Crystal	Space group	Theory	Net moment [μB/atom]
Mn6SiTe4	I4/mmm	ML-r2SCAN+rVV10	0.000
RhIr₅	Cmmm, No. 65	ML-r²SCAN	0.000